Crystal & Space group & Theory & Interband ε2 (2 eV) \\
\hline
tetragonal Ga$_{12}$TiY$_{3}$ & P4/mmm & ML-r2SCAN & 33.7 \\
rhombohedral Ga$_{3}$CoZr$_{2}$ & R-3m & ML-r2SCAN & 19.7 \\
Ca2YNbAu2In3 & Amm2 & ML-r2SCAN & 17.6 \\
orthorhombic AgAc$_{3}$S$_{2}$ & Cmcm & ML-r2SCAN+rVV10 & 5.17 \\
monoclinic Mo$_{4}$Y & C2/m & ML-r2SCAN & 30.3 \\
triclinic Ba$_{6}$Sm$_{2}$Ge$_{6}$B$_{7}$Ir$_{4}$Os$_{6}$ & P-1 & ML-r2SCAN & 12.4 \\
La3AgIn & Cmcm & ML-r2SCAN & 19.4 \\
Zr9Sc6Mn5N20 & Cm & ML-r2SCAN & 7.1 \\